Machine-learning estimates, not calculations

2H-tungsten diselenide [P63/mmc], chromium–chromium defect pair (Cr_i–Cr_i) by ML-HSE06 hybrid DFT (remark: shallow levels aren't counted) → transition level above valence band (+1/0) 1.12 eV
diamond cubic silicon [Fd-3m], boron–lithium defect pair (B_Si–Li_i) by ML-estimated HSE06 hybrid DFT → binding energy (positive if they attract) (between neutral defects) 1.48 eV
magnesium oxide [Fm-3m], carbon–sodium defect pair (C_Mg–Na_i) by ML-predicted HSE06 hybrid DFT (remark: shallow levels aren't counted) → transition level above valence band (0/-1) 5.08 eV
low quartz (silica), boron–sodium defect pair (B_Si–Na_Si) by surrogate HSE06 hybrid DFT (remark: shallow levels aren't counted) → transition level above valence band (-3/-4) 5.38 eV
BN [F-43m], Mg on B's site next to interstitial Cr by ML-HSE06 hybrid DFT → binding energy (positive if they attract) (Mg_B(-1) + Cr_i(+1) → Mg_B–Cr_i(0)) 1.48 eV
monoclinic zirconia, hydrogen–potassium defect pair (H_i–K_i) by estimated HSE06 hybrid DFT → binding energy (positive if they attract) (between neutral defects) 2.66 eV
zinc-blende InP [F-43m], K on In's site next to interstitial Co by ML-estimated HSE06 hybrid DFT (remark: shallow levels aren't counted) → transition level above valence band (0/-1) 0.8 eV
SiC [P63mc], Fe migration by the interstitial mechanism, 4H, charge +3 by ML-predicted r2SCAN meta-GGA → migration barrier 2.82 eV